Learned estimates of DFT results for real and hypothetical materials (not simulated directly)

[ML-r2SCAN+rVV10] a-Al0.53Ti0.17Pb0.17Ge0.13O1.57 (remark: a learned potential made the glass): volumetric mass density = 4.51 g/cm^3
[ML-r2SCAN+rVV10] amorphous Ge61As9P7Te23 (remark: a learned potential made the glass): volumetric mass density = 5.24 g/cm^3
[ML-r2SCAN+rVV10] a-Hf0.61Sr0.39O1.61 (remark: a learned potential made the glass): volumetric mass density = 7.33 g/cm^3
[ML-r²SCAN] amorphous Fe77B10Ni9W4 (remark: a learned potential made the glass): volumetric mass density = 8.29 g/cm^3
[ML-r2SCAN+rVV10] a-Zr0.39Nb0.32La0.29O2.02 (remark: a learned potential made the glass): volumetric mass density = 5.50 g/cm^3
[ML-r2SCAN+rVV10] a-Sr0.5Si0.34B0.16O1.42 (remark: a learned potential made the glass): volumetric mass density = 3.63 g/cm^3
[ML-r2SCAN+rVV10] amorphous La70Ta15Ti15 oxide (remark: a learned potential made the glass): volumetric mass density = 6.35 g/cm^3
[ML-r2SCAN+rVV10] a-Se0.59Si0.29In0.12 (remark: a learned potential made the glass): volumetric mass density = 3.84 g/cm^3
[ML-r²SCAN] a-Fe0.48P0.35B0.17 (remark: a learned potential made the glass): volumetric mass density = 5.84 g/cm^3
[ML-r2SCAN+rVV10] a-Te0.37P0.22Sb0.21Se0.2 (remark: a learned potential made the glass): volumetric mass density = 5.07 g/cm^3
[ML-r2SCAN+rVV10] amorphous C88La12 oxide (remark: a learned potential made the glass): volumetric mass density = 3.41 g/cm^3
[ML-r2SCAN+rVV10] amorphous boron barium oxynitride (B0.82Ba0.18O1.097N0.209) (remark: a learned potential made the glass): volumetric mass density = 3.05 g/cm^3
[ML-r²SCAN] amorphous Y84Rh16 (remark: a learned potential made the glass): volumetric mass density = 5.14 g/cm^3
[ML-r2SCAN+rVV10] amorphous hafnium aluminum lanthanum oxynitride (Hf0.74Al0.15La0.11O0.748N0.748) (remark: a learned potential made the glass): volumetric mass density = 8.76 g/cm^3
[ML-r2SCAN+rVV10] amorphous Hf84Sr16 oxynitride with 18% N (remark: a learned potential made the glass): volumetric mass density = 8.76 g/cm^3
[ML-r2SCAN+rVV10] a-Si0.38Zr0.36Hf0.26Ox (remark: a learned potential made the glass): volumetric mass density = 5.17 g/cm^3
[ML-r²SCAN] Fe0.55Ta0.24B0.21 metallic glass (remark: a learned potential made the glass): volumetric mass density = 10.72 g/cm^3
[ML-r2SCAN+rVV10] a-Zr0.43Al0.31Hf0.26O1.85 (remark: a learned potential made the glass): volumetric mass density = 6.06 g/cm^3
[ML-r2SCAN+rVV10] amorphous Ta51Si43Hf6 oxide (remark: a learned potential made the glass): volumetric mass density = 5.32 g/cm^3
[ML-r2SCAN+rVV10] amorphous SiMgAlSrON (24.3 at.% Si, 8.5 at.% Mg, 4.5 at.% Al, 3.2 at.% Sr, 44.6 at.% O and 14.9 at.% N) (remark: a learned potential made the glass): volumetric mass density = 2.94 g/cm^3
[ML-r2SCAN+rVV10] a-Hf0.38Nb0.31Al0.23Si0.08O2.04 (remark: a learned potential made the glass): volumetric mass density = 5.95 g/cm^3
[ML-r2SCAN+rVV10] amorphous Zr5Te86Se9 (remark: a learned potential made the glass): volumetric mass density = 5.59 g/cm^3
[ML-r²SCAN] a-C0.74B0.13Nb0.13 (remark: a learned potential made the glass): volumetric mass density = 5.19 g/cm^3
[ML-r2SCAN+rVV10] amorphous silicon yttrium oxynitride (Si0.54Y0.46O0.708N0.708) (remark: a learned potential made the glass): volumetric mass density = 4.09 g/cm^3
[ML-r2SCAN+rVV10] a-Al0.71B0.15Mg0.14O1.43 (remark: a learned potential made the glass): volumetric mass density = 2.95 g/cm^3
[ML-r²SCAN] amorphous Ni36Fe55Rh9 (remark: a learned potential made the glass): volumetric mass density = 8.41 g/cm^3
[ML-r2SCAN+rVV10] a-Hf0.49Sc0.27La0.24O1.75 (remark: a learned potential made the glass): volumetric mass density = 7.30 g/cm^3
[ML-r2SCAN+rVV10] amorphous Sn82Al18 oxide (remark: a learned potential made the glass): volumetric mass density = 6.16 g/cm^3
[ML-r2SCAN+rVV10] a-HfZrSiOx (Hf:Zr:Si = 85:10:5) (remark: a learned potential made the glass): volumetric mass density = 8.78 g/cm^3
[ML-r²SCAN] amorphous N89W11 (remark: a learned potential made the glass): volumetric mass density = 4.90 g/cm^3
[ML-r²SCAN] Co0.53Fe0.33B0.14 metallic glass (remark: a learned potential made the glass): volumetric mass density = 8.10 g/cm^3
[ML-r2SCAN+rVV10] amorphous Lu72B16Al8Ni4 oxide (remark: a learned potential made the glass): volumetric mass density = 8.04 g/cm^3